ML estimates (not calculations).

MgNiO2 (R-3m), O vacancy by ML-HSE (remark: further charges may be stable) -> donor level (+1/0) above Ev 2.40 eV
Al2NAs (I-42d, tetragonal), As interstitial by ML-r²SCAN+rVV10 with HSE06 band edges (remark: further charges may be stable) -> acceptor level (0/-1) above Ev 1.35 eV
K3ScF6 (I4/mmm, tetragonal) by ML-r²SCAN -> clamped-ion permittivity ε∞ computed with the r2SCAN functional 1.92
NpZr3N6 (R-3), neutral N vacancy, N-rich by ML-r²SCAN -> E_f 2.28 eV
SrRuZnP (P4/nmm, tetragonal), P–Ru exchange defect, charge: 0 by ML-r²SCAN -> formation energy of a pair of neighbouring anti-site defects 3.22 eV
amorphous Si87Sr13 oxynitride with 18% N by an ML model of a learned potential -> mass per unit volume 2.71 g cm⁻³
Ca3LaIn2Rh4 (P-6m2), (20-21) surface by ML-RPBE -> Ead of N using RPBE -0.33 eV
BaCu2Si2PtSe4 (P1, triclinic) by ML-r²SCAN+rVV10 -> mh* 0.67 m0
Na3IrS2 (Ibam, orthorhombic), (010) surface, from the bulk band edges by ML-HSE -> ionisation energy 3.03 eV
TaW2C3 (P-62m), (0001) surface by ML-GGA-PBEsol -> E_vac − EF 4.23 eV
monolayer MoTe2/Sn (101) interface by ML-r²SCAN+rVV10 -> Wad (unrelaxed) 0.40 J/m2
Ag3(PF6)Cl2 (C2/m, monoclinic) by ML-r²SCAN -> bulk modulus K 30.5 GPa
Cs3Ga4Bi4 (C2/m, monoclinic) by ML-r²SCAN -> electrical resistivity at 300 K 172 μΩ cm
melt-quenched amorphous P2O5-B2O3-Ta2O5 (molar ratio 51:28:21) by ML-r²SCAN+rVV10 (remark: a learned potential made the glass) -> ΔE_form -2.50 eV/atom
V4MnRh5 (P4/mmm, tetragonal), V–Mn exchange defect, charge: 0 by ML-r²SCAN -> formation energy of a pair of neighbouring anti-site defects 0.07 eV
CaNiF6 (P-1) by ML-r²SCAN+U and HSE06 -> static k value 6.6
CaCO3 (R-3c, rhombohedral), (10-14) surface by ML-r²SCAN+rVV10 -> E_surf 0.65 J/m2
a-Co60Ti29B11 by ML-r²SCAN (remark: a learned potential made the glass; the modulus is about 15% above a fully relaxed glass's) -> modulus of elasticity 154 GPa
ZnCu(CO3)F2 (P63/m, hexagonal) by ML-r²SCAN -> electron band mass 21.6 m0
Mn10FeSn3Ge6 (Pc, monoclinic) by ML-r²SCAN -> formation energy per atom -0.07 eV/atom
ZrW2Se8 (I4mm, tetragonal) by ML-r²SCAN -> bulk modulus K 27.7 GPa
ZrSi on GaN (10-10) by ML-r²SCAN with HSE06 band edges (remark: this method failed a lab check) -> Schottky barrier to the conduction band 0.80 eV
Ba2HfNbSe6 (Fm-3m, cubic), (110) surface by ML-GGA-PBEsol -> E_vac − EF 4.46 eV
LiZnP (P4/nmm, tetragonal), Li on the Zn site by ML-DD-RSH-CAM (remark: further charges may be stable) -> acceptor level (0/-1) above Ev 0.00 eV
Sb2H10C16O9 (P1, triclinic) by ML-r²SCAN+U -> bulk modulus K 13.8 GPa
Sc7NBr12 (R-3, rhombohedral) by ML-GGA-PBEsol -> shear modulus 20.0 GPa
CeTe (P63/mmc, hexagonal), Ce interstitial migration, path: the easiest by ML-r²SCAN+rVV10 on a learned potential's paths -> migration energy barrier 0.86 eV
Hg0.625Mg0.375Te/Hg0.1875Cd0.8125Te on CdTe(001) by ML-HSE06 with spin–orbit coupling (remark: this method failed a lab check) -> valence-band offset (Hg0.625Mg0.375Te minus Hg0.1875Cd0.8125Te) -0.01 eV
Mg2TiSi2 (P4/mbm), (111) surface by ML-GGA-PBEsol -> E_vac − EF 4.09 eV
Cu(As) alloy at 750 K by ML-r²SCAN -> segregation free energy at grain boundaries (ΔF_seg) -0.59 eV
Hf2SeS2 (Immm, orthorhombic), neutral S-site vacancy, S-rich by ML-r²SCAN+rVV10 -> E_f 4.22 eV
LuHfTiBiO7 (P4/n, tetragonal) by ML-r²SCAN+U -> electron band mass 1.44 m0